Surrogate-model predictions

K(111)/Nb<sub>2</sub>GaC(0001)
functional: ML-predicted r²SCAN+rVV10
work of separation (WoS): 0.95 J m⁻²

TiW(111) [bcc (111)]/Ni<sub>3</sub>N(0001)
functional: ML-predicted r²SCAN+rVV10
work of separation (WoS): 5.77 J m⁻²

ZrGe(110)/Rh(111)
functional: ML-predicted r²SCAN+rVV10
work of separation (WoS): 3.72 J m⁻²

P63/mmc Cd(0001) on Pm-3m NiAl(111)
functional: ML-predicted r²SCAN+rVV10
work of separation (WoS): 2.29 J m⁻²